Approximate values: calculated results with some random noise added.

Approximate r2SCAN+rVV10 with HSE06 band edges puts the valence band offset ΔE$_{v}$ (positive if lower in WTe$_{2}$) for monolayer WTe$_{2}$ stacked on monolayer WSeTe (remark: this method failed a lab check: barrier for holes) at about 0.21 eV.
This section concerns Cu on Zn's site next to Na on Zn's site in wurtzite ZnO (P63mc) (remark: a level of Na_Zn may be missing), whose pair binding energy for Cu$_\text{Zn}^{0}$ + Na$_\text{Zn}^{-1}$ → (Cu$_\text{Zn}$-Na$_\text{Zn}$)$^{-1}$ (positive if bound) in approximate HSE is about 0.3 eV.
Modelling Zr migration by the interstitial mechanism in C (Fd-3m, diamond-cubic, charge 0) (remark: r2SCAN's barrier changed by +0.37 eV from the smaller supercell to the larger, so it may not be converged in the cell's size) with approximate HSE, one finds that the E$_{m}$ (3D) is 3.71 eV.
We consider Sb substituting for Si in plane 3 (site 3, 4 Si neighbors) at the a-Ti$_{0.50}$Si$_{0.50}$/Si interface, sample 1, for which the approximate HSE06 with spin–orbit coupling change in electron barrier height (ΔΦ$_{B}$,n) is -0.11 eV.
For the solute–vacancy pair binding energy (negative = repulsive) for the tantalum–vacancy pair moving on the tungsten sublattice in W, the approximate r²SCAN value is about 0.0 eV.
The short answer is that the approximate HSE interface segregation energy with respect to a bulk-like site in GaSb for the InAs/GaSb(001) heterojunction with an interfacial Ge_Ga defect (1.33×10¹⁴/cm²) is about 0.0 eV.
As for monolayer MoSTe stacked on monolayer PdSe$_{2}$, the conduction band offset ΔE$_{c}$ (positive if lower in PdSe$_{2}$) with approximate r2SCAN+rVV10 with HSE06 band edges comes out at 0.4 eV.
